Estimates, from a fitted model

Columns: ML-estimated κ_L [W/(m K)]; ML-estimated Debye temperature [K]; ML-estimated average atomic volume [Å^3]; ML-estimated melting temperature [K]
europium hafnium iron antimonide Eu0.96Hf2Fe2Sb11.94 (Im-3): 1.4 260 24.0 1257
Li2Ba3Ag3Zn2Sb5: 1.5 230 26.3 1213
RhGe6Sn: 2.1 280 19.51 812
europium cobalt antimonide Eu2CoSb2: 1.6 200 27.2 1374
CdGeN2: 24 460 13.06 1604
CuAl0.38In0.62Te2 (I-42d): 4.0 210 28.5 1103
lead chromium selenide Pb0.9Cr0.1Se (Fm-3m): 1.0 160 27.9 1231
manganese calcium iron antimonide Mn0.368Ca0.552Fe4Sb12.04: 1.4 280 22.3 1072
YZnSn intermetallic: 4.2 310 23.0 1568
barium indium antimonide Ba3InSb3: 0.74 170 38.3 1351
Ga2BSb3: 15 310 24.5 962
CuCdInS3: 3.8 240 22.4 1282
cesium niobium phosphide Cs7NbP4: 0.52 120 39.5 941
barium iron ruthenium antimonide Ba0.96Fe3.4Ru0.6Sb11.94: 1.7 290 23.2 1162
sodium zinc aluminum telluride NaZn0.25Al0.75Te2: 0.62 170 29.7 1021
zirconium nickel phosphide ZrNi4P2: 5.0 450 12.30 1732